The following values are all machine-learning estimates of the named functional's results, rather than calculations or measurements. Some random noise has been added.

Property: solute segregation energy (energy with the dopant at its preferred interface site less that with it in the semiconductor); system: one In atom in place of a host Si atom placed at the V₂B₃-on-Si (100) interface (remark: an idealized interface); estimated DFT (r2SCAN) value: -1.36 eV.
The estimated DFT (r2SCAN) prediction for the segregation energy per dopant atom of substitutional Mg at the boundary between SiGe (110) and a film of YB₁₂ (remark: an idealized interface) is about -0.66 eV.
The short answer is that the estimated hybrid DFT (HSE06) interstitial trapping energy for the Ti_i defect held at the vacancy-dopant cluster BiV in Ge (germanium) (remark: all defects neutral) is about 2.61 eV.
Next is the Re (0001)/Ta-terminated CuAl2-structured Ta₂B (001) stack with a sheet density of 6.0e14 Cr atoms per cm² between the layers (remark: this method has passed no lab check, and failed one on pairs that react), where estimated r²SCAN+rVV10 puts the impurity-modified work of separation at about 4.81 J/m².
